Estimates, from a fitted model

For each compound: ML-estimated energy gap [eV]; ML-estimated formation enthalpy [eV/atom]; ML-estimated Knoop hardness [gigapascals]; ML-estimated bulk modulus K [gigapascals]; ML-estimated highest phonon frequency [cm⁻¹]
In₀.₀₂Ga₀.₉₈Sb | 0.67, -0.21, 4.25, 56, 227
Mo₀.₉₉Re₀.₀₁Se₂ | 1.42, -0.79, 3.66, 46, 353
Sr₂Te₀.₁₆W₀.₈₄O₅ | 3.72, -2.8, 6.0, 100, 893
Tm₂Si₁.₉Ge₀.₁O₇ | 6.96, -3.6, 10.1, 170, 1068
K₂ZrCl₄Br₂ | 3.69, -2.1, 0.79, 15, 320
Na₀.₆Li₀.₄H₄C₃S₃O₄ | 3.54, -0.78, 1.39, 15, 2909
Ga₂Co₂Hg₈Te₁₁Se₂ | 0.67, -0.27, 1.16, 40, 254
SrCrAs2O7 | 2.66, -2.1, 5.4, 63, 947
HoCs₂RbBr₆ | 5.40, -2.2, 0.423, 14, 191
Ga2SSe4 (I4/m) | 2.02, -0.57, 2.16, 27, 371
Sr₂CrClO₄ | 1.47, -2.7, 3.95, 60, 846
TlSbO₂ | 2.27, -1.2, 1.43, 27, 573
Hg₃I₄ | 2.28, -0.34, 0.368, 14, 194
Cs2HfCu2O4 | 2.93, -2.0, 3.61, 40, 743
Al₀.₉In₀.₁N | 4.96, -1.5, 15.7, 190, 795
monoclinic CaAs₀.₂₅V₀.₇₅H₅O₆ (Cc, No. 9) | 3.52, -1.7, 2.37, 48, 2777
SrZnGeS₄ | 3.44, -1.2, 2.89, 42, 438
EuCd₂.₉Hg₀.₁N₃ | 1.06, -0.26, 5.2, 120, 530
Zn0.96Cd0.04O | 3.09, -1.8, 4.55, 140, 562
Y₃BiS₆ | 1.60, -1.8, 2.99, 63, 344
KHRb₂O₂ | 4.01, -1.4, 1.24, 24, 1699
Sm₆FeO₁₀ | 2.40, -3.5, 8.1, 150, 620
Ba₂ScAlTe₅ | 1.33, -1.5, 2.00, 32, 345
SrCe₂S₂O₂ | 2.24, -3.2, 4.75, 78, 460
Si₀.₈Ge₀.₂Hg₄S₆ | 1.96, -0.37, 1.35, 44, 523
As₂Te₂O₉ | 3.93, -1.3, 4.53, 48, 896
Cs₂K₄B₁₀SeO₂₁ | 5.16, -2.5, 3.62, 33, 1532
Na₁.₃K₀.₇PdO₃ | 1.42, -1.2, 4.30, 80, 591
cubic Ag₃SBr₀.₁₃I₀.₈₇ (Pm3̄m, No. 221) | 1.01, -0.19, 0.57, 44, 275
In₀.₃Ga₀.₇As₀.₉₃P₀.₀₇ | 1.16, -0.38, 5.6, 70, 329
Li₄.₇₈Cr₀.₂₂TeO₆ | 2.89, -2.0, 4.24, 80, 752
CsLiPtBr₆ | 1.59, -1.1, 0.92, 13, 291